Estimated by a model fitted to DFT

Task: estimate the surrogate r2SCAN+rVV10 result for Ccce AuSn4(010) deposited on Cc Ga2Se3(010) (remark: this method failed a lab check: work of separation).
Answer: work of separation 0.56 J/m²

Q: What does surrogate r2SCAN+rVV10 give for I4/mmm ZrH2(112) deposited on Fm-3m Ir2P(111)?
A: The work of separation is 3.39 J/m².

Q: What does surrogate r2SCAN+rVV10 give for Im-3m Ta(110) on R-3 Pd20Te7(11-20)?
A: The work of separation is 4.13 J/m².

Task: estimate the surrogate r2SCAN+rVV10 result for P63/mmc RhTe(10-10) deposited on P63/mcm Zr5Si3(10-10).
Answer: work of separation 2.75 J/m²

Task: estimate the surrogate r2SCAN+rVV10 result for R32 Ni3Se2(01-12) deposited on Pm-3n Nb3Sn(110).
Answer: work of separation 3.44 J/m²

Task: estimate the surrogate r2SCAN+rVV10 result for I41md TaAs(101) on R-3m RbErS2(0001) (remark: this method failed a lab check: work of separation).
Answer: work of separation 0.35 J/m²

Task: estimate the surrogate r2SCAN+rVV10 result for Pna21 ZnSiN2(010) deposited on Pnma Cd2GeAs4(001).
Answer: work of separation 0.86 J/m²

Q: What does surrogate r2SCAN+rVV10 give for Fm-3m Ni(110) deposited on F-43m NbRuSb(100) (remark: this method failed a lab check: work of separation)?
A: The work of separation is 3.06 J/m².